Values estimated by a neural network

1. BaZnMn2F8 (barium zinc manganese fluoride) [P2/m, monoclinic]: ML-r2SCAN+U incompressibility 64 GPa